Surrogate-model predictions

At the ML-estimated HSE06 hybrid DFT level, the silicon-scandium pair (Si_Zr–Sc_Hf) in ZrHfO4 (Pc) (an ordered alloy) (remark: shallow levels aren't counted) shows an ε(+/0) − Ev of 0.75 eV.

At the surrogate HSE06 hybrid DFT level, Be on In's site next to N on O's site in bixbyite In2O3 (Ia-3) (remark: shallow levels aren't counted) shows an ε(+/−) − Ev of 2.4 eV.

At the ML-HSE06 hybrid DFT level, B on Si's site next to Mg on Si's site in Si2N2O (Cmc21) (remark: shallow levels aren't counted) shows an ε(+/0) − Ev of 0.45 eV.

At the ML-HSE06 hybrid DFT level, the nickel-niobium pair (Ni_i–Nb_W) in 2H-WSe2 (P63/mmc) (remark: shallow levels aren't counted) shows an ε(0/−) − Ev of 1.23 eV.

At the surrogate HSE06 hybrid DFT level, the potassium-iron pair (K_i–Fe_i) in GaN (remark: shallow levels aren't counted) shows an ε(3+/2+) − Ev of 0.47 eV.

At the surrogate HSE06 hybrid DFT level, the tellurium-magnesium pair (Te_C–Mg_C) in cubic diamond (C) (remark: shallow levels aren't counted) shows an ε(−/2−) − Ev of 5.23 eV.

At the ML-predicted HSE06 hybrid DFT level, the lithium-chromium pair (Li_i–Cr_i) in Si (remark: shallow levels aren't counted) shows an ε(2+/+) − Ev of 0.63 eV.

According to ML-estimated HSE06 hybrid DFT, Re on Hf's site next to S on O's site in monoclinic HfO2 (P21/c) (remark: shallow levels aren't counted) has an ε(3+/2+) − Ev of 2 eV.

At the estimated HSE06 hybrid DFT level, the rhenium-gallium pair (Re_Si–Ga_Si) in β-Si3N4 (remark: shallow levels aren't counted) shows an ε(−/2−) − Ev of 4.69 eV.

At the ML-HSE06 hybrid DFT level, the phosphorus-copper pair (P_i–Cu_Ga) in GaP (remark: shallow levels aren't counted) shows an ε(2+/+) − Ev of 0.08 eV.

At the ML-HSE06 hybrid DFT level, Al on In's site next to P on Ga's site in InGaZnO4 (P2/m) (an ordered alloy) (remark: shallow levels aren't counted) shows an ε(2+/0) − Ev of 2.92 eV.

At the surrogate HSE06 hybrid DFT level, the niobium-gallium pair (Nb_In–Ga_P) in InP (remark: shallow levels aren't counted) shows an ε(+/0) − Ev of 0.44 eV.

According to estimated HSE06 hybrid DFT, the vacancy-beryllium pair (V_Al–Be_Al) in alpha-Al2O3 (remark: shallow levels aren't counted) has an ε(+/0) − Ev of 1.11 eV.

At the ML-HSE06 hybrid DFT level, the lithium-silicon pair (Li_i–Si_C) in 4H-SiC (P63mc) (remark: shallow levels aren't counted) shows an ε(+/−) − Ev of 3.02 eV.

At the ML-HSE06 hybrid DFT level, the copper-nitrogen pair (Cu_i–N_O) in cubic Y2O3 (remark: shallow levels aren't counted) shows an ε(2+/+) − Ev of 1.77 eV.

At the ML-predicted HSE06 hybrid DFT level, the tungsten-niobium pair (W_Zr–Nb_Zr) in monoclinic ZrO2 (P21/c) (remark: shallow levels aren't counted) shows an ε(−/2−) − Ev of 4.97 eV.